Within an ML model of the study of a defect (r²SCAN+rVV10, against HSE06's band edges), Co at an interstitial site ($\mathrm{Co_{i}}$) in Cu$_2$HgSiTe$_3$S (space group Cm) (remark: further charges may be stable) is found to have a defect's formation energy in mid-gap, under the growth that favours it of 2.05 eV.

Within ML-r²SCAN, Mn$_3$Ga deposited on SiO$_2$ (remark: a learned potential made the glass) is found to have a unrelaxed work of separation of 0.37 J/m².

Within ML-r²SCAN+rVV10 with HSE06 band edges, cubic RbAu(110)/tetragonal BaMoO$_4$(112), coincidence cell 2 is found to have a valence offset (film less substrate) of 4.19 eV.

Within ML-r²SCAN, K$_4$Ag$_2$InGaAs$_4$ (space group C2/m) is found to have a bulk modulus of 28.5 GPa.

corundum-type Ga$_2$O$_3$(0001) with an Os(0001) overlayer was studied in ML-r²SCAN+rVV10 (remark: this method failed a lab check), where its work of separation equals 1.38 J/m².

Within ML-r²SCAN, NaCaH$_3$(210) surface (space group Pnma) is found to have a surface energy of 0.48 J/m².

Within ML-r²SCAN, TaNbNi$_{10}$C$_{12}$ (space group P4/mmm) is found to have a shear modulus of 112 GPa.

Within ML-r²SCAN with HSE06 band edges, Ca on Sr's site in Sr2InNbO6 (space group P21/c) (remark: further charges may be stable) is found to have a transition level above valence band (+1/0) of 0.76 eV.

Ge$_{24}$Sb$_{19}$Se$_{57}$ glass was studied in ML-r²SCAN+D3 (remark: a learned potential made the glass), where its estimated gap without tail states equals 1.52 eV.

Within ML-r²SCAN, SrCu$_2$Se$_2$ (space group P$\bar{3}$m1) is found to have a shear modulus of 27.8 GPa.

Within ML-r²SCAN, glassy Fe$_{77}$C$_{17}$W$_6$ (remark: a learned potential made the glass) is found to have a density of 8.40 g/cm³.

Within ML-r²SCAN, amorphous Ta48Fe21P21Si10 (remark: a learned potential made the glass) is found to have a formation energy of -0.34 eV/atom.

RhO2 on O-terminated diamond(001) was studied in ML-r²SCAN, where its interface energy equals -1.49 J/m².

Within ML-r²SCAN, Hf$_5$Cr$_{10}$Sb$_2$P (space group P$\bar{3}$) is found to have a formation energy of -0.18 eV per atom.

Within ML-r²SCAN+rVV10, Rb8Re3MoH24 (space group C2) is found to have an electron effective mass of 5.1 electron masses.

RhPO$_4$ (space group P4$_3$) was studied in ML-r²SCAN+U, where its electronic permittivity equals 4.76.